# Approximate values from a learned model for known or invented materials (not first-principles results)

[ML-r2SCAN with HSE06's shift] amorphous Si63Ge23Mg14 oxide (remark: a learned potential made the glass; this method failed a lab check): estimated Tauc band gap = 5.48 eV
[ML-r2SCAN with HSE06's shift] amorphous Mg0.37B0.33Al0.3O1.315 (remark: a learned potential made the glass; this method failed a lab check): estimated Tauc band gap = 5.84 eV
[ML-r2SCAN with HSE06's shift] amorphous Hf58Zr33Y9 oxide (remark: a learned potential made the glass; this method failed a lab check): estimated Tauc band gap = 5.26 eV
[ML-r2SCAN with HSE06's shift] amorphous AlSrOxNy (Al:Sr = 83:17, O:N = 45:55) (remark: a learned potential made the glass; this method failed a lab check): estimated Tauc band gap = 3.86 eV
[ML-r2SCAN with HSE06's shift] amorphous As0.05Sb0.27Te0.37Se0.31 (remark: a learned potential made the glass; this method failed a lab check): estimated Tauc band gap = 0.81 eV
[ML-r2SCAN with HSE06's shift] amorphous SiMgNbBOxNy (Si:Mg:Nb:B = 46:27:16:11, O:N = 71:29) (remark: a learned potential made the glass; this method failed a lab check): estimated Tauc band gap = 3.86 eV
[ML-r2SCAN with HSE06's shift] amorphous SiAlYOxNy (Si:Al:Y = 57:31:12, O:N = 57:43) (remark: a learned potential made the glass; this method failed a lab check): estimated Tauc band gap = 4.90 eV
[ML-r2SCAN with HSE06's shift] amorphous SiAlOxNy (Si:Al = 69:31, O:N = 17:83) (remark: a learned potential made the glass; this method failed a lab check): estimated Tauc band gap = 4.68 eV
[ML-r2SCAN with HSE06's shift] amorphous As0.22Sb0.11Te0.42Se0.25 (remark: a learned potential made the glass; this method failed a lab check): estimated Tauc band gap = 0.85 eV
[ML-r2SCAN with HSE06's shift] amorphous Ta0.57Te0.26Nb0.17O2.37 (remark: a learned potential made the glass; this method failed a lab check): estimated Tauc band gap = 4.12 eV
[ML-r2SCAN with HSE06's shift] amorphous Zn0.59Al0.26W0.15O1.43 (remark: a learned potential made the glass; this method failed a lab check): estimated Tauc band gap = 3.88 eV
[ML-r2SCAN with HSE06's shift] amorphous Ta0.5Si0.44Hf0.06O2.25 (remark: a learned potential made the glass; this method failed a lab check): estimated Tauc band gap = 5.05 eV
[ML-r2SCAN with HSE06's shift] amorphous Si56Ti27Al17 oxynitride with 37% N (remark: a learned potential made the glass; this method failed a lab check): estimated Tauc band gap = 3.56 eV
[ML-r2SCAN with HSE06's shift] amorphous ZrTiSiOxNy (Zr:Ti:Si = 80:13:7, O:N = 80:20) (remark: a learned potential made the glass; this method failed a lab check): estimated Tauc band gap = 3.54 eV
[ML-r2SCAN with HSE06's shift] amorphous Ge7Ni5S48Hf40 (remark: a learned potential made the glass; this method failed a lab check): estimated Tauc band gap = 2.63 eV
[ML-r2SCAN with HSE06's shift] amorphous La19Sb5S61Se15 (remark: a learned potential made the glass; this method failed a lab check): estimated Tauc band gap = 2.06 eV
[ML-r2SCAN with HSE06's shift] amorphous Al0.57Ti0.34Si0.09O1.715 (remark: a learned potential made the glass; this method failed a lab check): estimated Tauc band gap = 4.33 eV
[ML-r2SCAN with HSE06's shift] amorphous SnSiBOxNy (Sn:Si:B = 47:40:13, O:N = 50:50) (remark: a learned potential made the glass; this method failed a lab check): estimated Tauc band gap = 2.89 eV
[ML-r2SCAN with HSE06's shift] amorphous Si0.55Te0.34Ta0.11O2.055 (remark: a learned potential made the glass; this method failed a lab check): estimated Tauc band gap = 4.08 eV
[ML-r2SCAN with HSE06's shift] amorphous Ge0.28Te0.35Se0.06S0.31 (remark: a learned potential made the glass; this method failed a lab check): estimated Tauc band gap = 0.97 eV
[ML-r2SCAN with HSE06's shift] amorphous Ge0.2Se0.09S0.71 (remark: a learned potential made the glass; this method failed a lab check): estimated Tauc band gap = 2.32 eV
[ML-r2SCAN with HSE06's shift] amorphous Zn72Co28 oxynitride with 21% N (remark: a learned potential made the glass; this method failed a lab check): estimated Tauc band gap = 2.44 eV
[ML-r2SCAN with HSE06's shift] amorphous Ta61Lu25Si14 oxide (remark: a learned potential made the glass; this method failed a lab check): estimated Tauc band gap = 4.88 eV
[ML-r2SCAN with HSE06's shift] amorphous Fe54Sr46 oxynitride with 36% N (remark: a learned potential made the glass; this method failed a lab check): estimated Tauc band gap = 3.17 eV
[ML-r2SCAN with HSE06's shift] amorphous Ag0.54Sc0.09Se0.37 (remark: a learned potential made the glass; this method failed a lab check): estimated Tauc band gap = 1.44 eV
[ML-r2SCAN with HSE06's shift] amorphous Zn0.42Sn0.31W0.16In0.11O1.685 (remark: a learned potential made the glass; this method failed a lab check): estimated Tauc band gap = 3.24 eV
[ML-r2SCAN with HSE06's shift] amorphous In0.47Al0.37Mg0.16O1.42 (remark: a learned potential made the glass; this method failed a lab check): estimated Tauc band gap = 3.03 eV
[ML-r2SCAN with HSE06's shift] amorphous Hf74Te26 oxynitride with 51% N (remark: a learned potential made the glass; this method failed a lab check): estimated Tauc band gap = 2.86 eV
[ML-r2SCAN with HSE06's shift] amorphous Mg62Si38 oxynitride with 50% N (remark: a learned potential made the glass; this method failed a lab check): estimated Tauc band gap = 4.14 eV
[ML-r2SCAN with HSE06's shift] amorphous La78Hf14Zr8 oxynitride with 39% N (remark: a learned potential made the glass; this method failed a lab check): estimated Tauc band gap = 2.97 eV
[ML-r2SCAN with HSE06's shift] amorphous B0.44Ca0.36Li0.2O1.12 (remark: a learned potential made the glass; this method failed a lab check): estimated Tauc band gap = 6.34 eV
[ML-r2SCAN with HSE06's shift] amorphous Zr0.39As0.42Te0.19 (remark: a learned potential made the glass; this method failed a lab check): estimated Tauc band gap = 1.79 eV